| Compound | Symmetry | Case | Method | Remark | Result |
|---|---|---|---|---|---|
| Ga2O3 | C2/m | C on O's site | ML-HSE06 | further charges may be stable | E(-/0) - E_VBM 3.55 eV |
| a-(SiO2)0.81(Sc2O3)0.119(Al2O3)0.071 | - | - | ML-r2SCAN | a learned potential made the glass | estimated band gap (tail states included) 4.39 eV |
| Fe3Zn on amorphous HfO2 | - | - | ML-r2SCAN | a learned potential made the glass; this method failed a lab check | EWF 3.99 eV |
| La2Sb/ZnSe(001) Schottky contact | - | - | ML-r2SCAN | - | γ_int -2.03 J m-2 |
| BaAgPdS2O12 | P1 | - | ML-HSE06 | - | estimated electronic band gap 1.39 eV |
| SrMnSeO6 | P312 | - | ML-HSE06 | - | ε∞ 3.92 |
| ordered Ba2SnTe1.5S1.5 | P2_1, monoclinic | - | ML-r2SCAN+rVV10 | - | E_f -1.63 eV per atom |
| Er2AlSi2Pt3 | P4mm, tetragonal | - | ML-r2SCAN | - | electrical resistivity at 300 K 27.7 μΩ·cm |
| NaN4(100) surface | I4_1/amd, tetragonal | - | ML-r2SCAN | - | WF 3.73 eV |
| Fe3TiSi2 | P-3m1, trigonal | - | ML-r2SCAN | - | static dielectric constant κ 56.8 |
| Ti4La3CaO12 | C2/m, monoclinic | - | ML-HSE06 | - | ε∞ 5.96 |
| ZnAg2Ca5(301) surface | I4/mcm, tetragonal | - | ML-r2SCAN | - | WF 2.89 eV |